In0.125Al0.125Ga0.75As0.375Sb0.625/In0.5625Al0.4375P, pseudomorphic on GaAs(001) / ML-HSE06+SOC (remark: this method failed a lab check) / ΔE_c (In0.5625Al0.4375P relative to In0.125Al0.125Ga0.75As0.375Sb0.625): 0.0 eV
In0.5625Ga0.4375As0.625P0.375/InP, pseudomorphic on AlAs0.5625Sb0.4375(001) / ML-HSE06+SOC (remark: this method failed a lab check) / ΔE_c (InP relative to In0.5625Ga0.4375As0.625P0.375): 0.1 eV
ZnO/Al0.75Ga0.25N on GaN(0001) / ML-HSE06+SOC (remark: this method failed a lab check) / ΔE_c (Al0.75Ga0.25N relative to ZnO): 1.3 eV
ZnTe/Zn0.5Cd0.3125Mg0.1875Te, pseudomorphic on ZnTe(001) / ML-HSE06+SOC (remark: this method failed a lab check) / ΔE_c (Zn0.5Cd0.3125Mg0.1875Te relative to ZnTe): -0.2 eV
In0.8125Ga0.1875As0.0625P0.9375/In0.5625Al0.4375As0.9375Sb0.0625, pseudomorphic on InP(001) / ML-HSE06+SOC (remark: this method failed a lab check) / ΔE_c (In0.5625Al0.4375As0.9375Sb0.0625 relative to In0.8125Ga0.1875As0.0625P0.9375): 0.1 eV
Zn0.25Mg0.75S0.4375Te0.5625/Cd0.5Mg0.5Te, pseudomorphic on CdTe(001) / ML-HSE06+SOC (remark: this method failed a lab check) / ΔE_c (Cd0.5Mg0.5Te relative to Zn0.25Mg0.75S0.4375Te0.5625): 0.1 eV
InAs/In0.0625Ga0.9375Sb on GaSb(110) / ML-HSE06+SOC (remark: this method failed a lab check) / ΔE_c (In0.0625Ga0.9375Sb relative to InAs): 0.9 eV
AlAs0.4375P0.5625/In0.5Al0.3125Ga0.1875As0.125P0.875, pseudomorphic on In0.5Al0.5As(001) / ML-HSE06+SOC (remark: this method failed a lab check) / ΔE_c (In0.5Al0.3125Ga0.1875As0.125P0.875 relative to AlAs0.4375P0.5625): 0.3 eV
Hg0.625Mg0.375Te/Zn0.375Cd0.625Te, pseudomorphic on CdTe(001) / ML-HSE06+SOC (remark: this method failed a lab check) / ΔE_c (Zn0.375Cd0.625Te relative to Hg0.625Mg0.375Te): 0.5 eV
In0.4375Ga0.5625Sb/In0.0625Al0.4375Ga0.5Sb, pseudomorphic on In0.125Al0.875Sb(110) / ML-HSE06+SOC (remark: this method failed a lab check) / ΔE_c (In0.0625Al0.4375Ga0.5Sb relative to In0.4375Ga0.5625Sb): 0.4 eV
InAs/AlAs0.8125P0.1875, pseudomorphic on InP(110) / ML-HSE06+SOC (remark: this method failed a lab check) / ΔE_c (AlAs0.8125P0.1875 relative to InAs): 0.7 eV
Hg0.5625Zn0.3125Mg0.125Se/Cd0.4375Mg0.5625Se on InP(001) / ML-HSE06+SOC (remark: this method failed a lab check) / ΔE_c (Cd0.4375Mg0.5625Se relative to Hg0.5625Zn0.3125Mg0.125Se): 1.0 eV